Properties predicted by machine learning for materials that may not exist

ML-r²SCAN+rVV10 with HSE06 band edges predicts that R-3m CuCrO2(1-102) on Pnma BaCeO3(010) has an Ev(CuCrO2) - Ev(BaCeO3) of 1.2 eV.
ML-r²SCAN+rVV10 with HSE06 band edges gives a KBr(100) (Fm-3m)/AgGaTe2(110) (I-42d) heterostructure, lattice match 2 an Ev(KBr) - Ev(AgGaTe2) of -2.3 eV.
ML-r²SCAN+rVV10 with HSE06 band edges predicts that a PbTe(110) (Fm-3m)/Cu2ZnSnS4(001) (I-4) heterostructure, lattice match 2 has an Ev(PbTe) - Ev(Cu2ZnSnS4) of 0.2 eV.
ML-r²SCAN+rVV10 with HSE06 band edges gives a ThSe2(001) (Pnma)/BaTiO3(210) (P4mm) heterostructure an Ev(ThSe2) - Ev(BaTiO3) of 2.4 eV.